These calculated values have been blurred a little, so none is exact

Compound, Space group, Case, Functional, Remark, Result
4H-SiC, P63mc, Mg on Si's site next to Mg on Si's site, approximate HSE, Mg_Si–Mg_Si can rearrange into a lower defect, transition level ε(-/2-) measured from the VBM 1.1 eV
wurtzite AlN, -, vacancy–B defect pair (V_N–B_Al), approximate HSE, B_Al–v_N can rearrange into a lower defect, transition level ε(2+/+) measured from the VBM 1.16 eV
HfO2, Pca21, Si on Hf's site next to a vacancy of O, approximate HSE, -, transition level ε(0/-) measured from the VBM 4.75 eV
diamond cubic Si, "Fd3̄m, cubic", C–Sb defect pair (Cᵢ–Sb_Si), approximate HSE, -, transition level ε(+/0) measured from the VBM 0.46 eV
monoclinic ZrO₂, -, Ba incorporated on the Zr sublattice (Ba_Zr), approximate HSE, the host may rearrange around Ba_Zr(0), transition level ε(0/2-) measured from the VBM 1.23 eV
theta-Al2O3, C2/m, F on O's site next to a vacancy of O, approximate HSE, -, transition level ε(3+/+) measured from the VBM 2.73 eV